Every entry in this file is a machine-learned estimate of what the listed functional would return, not a calculated or measured result. Some random noise has been added.

The estimated r2SCAN number for the interface segregation energy (referenced to the dopant inside the semiconductor, negative if the best interface site attracts it) of a substitutional Si atom at the buried interface of Eu (bcc)-covered Ge(001) (remark: an idealized interface) is about -0.5 eV.
If estimated HSE06 is used for the nearest-neighbour configuration of an interstitial Pt atom and interstitial Pt in Si (Fd-3m), the resulting neutral-state binding energy is 0.8 eV.
Estimated HSE06 | a complex of an extra H atom between lattice sites and a single Pt interstitial at nearest-neighbour separation in SiGe | neutral-pair binding energy (positive when the pair is more stable than its separate neutral parts) | about 1.7 eV
The value we adopt for the estimated r2SCAN+rVV10 relaxed interfacial work of separation of an interface holding 9.8 atoms/nm² of Cl between Cr(110) and Ti-ended Ti5Si3(0001) (Mn5Si3 structure) (remark: this method has passed no lab check, and failed one on pairs that react) is 0.8 J/m².
The estimated HSE06 data give the defect binding energy (pair and separate parts all uncharged, positive means bound) for a complex of vanadium substituting for Mo and the W_Mo substitutional defect at nearest-neighbour separation in MoS2 (P63/mmc) as 0.5 eV.
Estimated pair binding energy (energy of the isolated neutral defects minus that of the neutral pair) for Au at an interstitial site next to an extra Li atom between lattice sites in crystalline InGaZnO4, with Ga and Zn ordered in rows (estimated HSE06): 1.5 eV.
In this work, the total vacancy-dopant binding energy for the vacancy-dopant cluster InTe3V in Ge (remark: all defects neutral) at the estimated HSE06 level is 7.6 eV.
Within the estimated HSE06 approximation, the neutral-state binding energy for the 1NN complex of interstitial F with substitutional Bi on the Si site in SiO2 takes the value 5.6 eV.
Checked the estimated HSE06 pair binding strength (energy by which the neutral pair lies below its separate neutral constituents) for a complex of the C-on-Si substitution and interstitial Zr at nearest-neighbour separation in SiGe and got about 0.31 eV.
Density functional theory with estimated r2SCAN puts the separation energy per unit area (after relaxation, impurity kept on the side that minimizes the energy) for the Ru(0001)/LaAlO3(10-14) (rhombohedral perovskite structure) interface after the addition of F impurities at 9.1e14 cm⁻² (remark: not checked against measurements) at about 1.7 J/m².
For a complex of the O vacancy and vanadium at a site normally held by Be at nearest-neighbour separation in BeO (P63mc), estimated HSE06 gives the binding energy (energy released when two neutral defects form a neutral pair) as 0.96 eV.
The pairing energy (isolated neutral defects minus neutral pair, positive if bound) obtained with estimated HSE06 for Sr substituting for Si and substitutional Sc on the Hf site side by side in HfSiO4 is about 1.3 eV.
Turning to interstitial Zn at the RhBi (relaxed from COD 9008914)/Si(001) interface (remark: an idealized interface), the estimated r2SCAN dopant segregation energy (positive if the dopant prefers the semiconductor interior to every interface site) amounts to -2.0 eV.
When the Al interstitial and C at a site normally held by F in adjacent positions in the CaF2 lattice is treated with estimated HSE06, the complex binding energy (sum of the two neutral formation energies minus that of the neutral pair) is about 4.3 eV.
Estimated relaxed work of adhesion for the Ti(0001)/NbO(110) (niobium monoxide structure) interface with 4.0 atoms of Cl per square nanometre (remark: this method has passed no lab check, and failed one on pairs that react) (estimated r2SCAN+rVV10): about 2.5 J/m2.
Within the estimated HSE06 approximation, the pair binding energy (energy of the isolated neutral defects minus that of the neutral pair) for a pair of adjacent defects in SiGe comprising substitutional La on the Ge site and Cu occupying one Ge site takes the value 1.37 eV.
For one Co atom in an interstitial position at the interface of ZrSi2 on SiGe(001) (remark: an idealized interface), the bulk-to-interface segregation energy at the estimated r2SCAN level of theory is -3.08 eV.
